ML estimates for known or invented materials (not simulated directly).

Crystal  Functional  Interface energy [J/m²]
film of ZrNi2Ga on ZnSe (001)  ML-r²SCAN  0.00